Estimated by a model fitted to DFT

Q: What does estimated HSE06 hybrid DFT give for the boron–iron complex (B_{Al}–Fe_{i}) in alpha-aluminum(III) oxide (R-3c)?
A: The binding energy (Fermi energy at the valence band edge, energy released on pairing) is 0.18 eV.